ML-r²SCAN predicts that Ti13Te3 in Fd-3m, #227 has an ε2 at 0.5 eV excluding the intraband (Drude) term of 73.

ML-r²SCAN gives YSe4Sb2 in I4/mmm, #139 an ε2 at 0.5 eV excluding the intraband (Drude) term of 16.

ML-r²SCAN gives Y8Ti3Al3SnB in P2_1/m, #11 an ε2 at 0.5 eV excluding the intraband (Drude) term of 40.

ML-r²SCAN gives CaFe2C2 in I4/mmm, #139 an ε2 at 0.5 eV excluding the intraband (Drude) term of 31.

ML-r²SCAN gives Mg4Cu2AgAl in R-3m an ε2 at 0.5 eV excluding the intraband (Drude) term of 50.

ML-r²SCAN predicts that LaSc2Ga4 in I4/mmm has an ε2 at 0.5 eV excluding the intraband (Drude) term of 44.

ML-r²SCAN gives TiVWCu in F-43m an ε2 at 0.5 eV excluding the intraband (Drude) term of 85.

ML-r²SCAN gives Pt12CuZn3 in P4/mmm an ε2 at 0.5 eV excluding the intraband (Drude) term of 107.

ML-r²SCAN predicts that Y4Mn5AlCo13 in Pbam, #55 has an ε2 at 0.5 eV excluding the intraband (Drude) term of 72.

ML-r²SCAN predicts that Al5Ni18Pt3Rh4 in P4/mmm, #123 has an ε2 at 0.5 eV excluding the intraband (Drude) term of 102.

ML-r²SCAN gives HfTi3GaSi2Au9 in P3_121, #152 an ε2 at 0.5 eV excluding the intraband (Drude) term of 57.

ML-r²SCAN predicts that Ba2Sr3Ta3Ir7N8 in P4mm, #99 has an ε2 at 0.5 eV excluding the intraband (Drude) term of 20.

ML-r²SCAN gives HfZnAg4 in C2/m an ε2 at 0.5 eV excluding the intraband (Drude) term of 44.

ML-r²SCAN predicts that MgSc3Hg2 in Cmmm, #65 has an ε2 at 0.5 eV excluding the intraband (Drude) term of 36.

ML-r²SCAN predicts that MnAl5Co5Si8Ni3 in P2_1/m, #11 has an ε2 at 0.5 eV excluding the intraband (Drude) term of 35.

ML-r²SCAN predicts that Ca2Ir2CoAl in Ibam has an ε2 at 0.5 eV excluding the intraband (Drude) term of 43.